Estimated by a model fitted to DFT

Fm-3m Co2FeAl(100) on P4/nmm ZrS(001)
functional: ML-predicted r2SCAN+rVV10
work of separation: 2.08 J/m2

Imm2 Cu2SnTe3(121) on Pm-3m YPd3(111)
functional: ML-predicted r2SCAN+rVV10
work of separation: 2 J/m2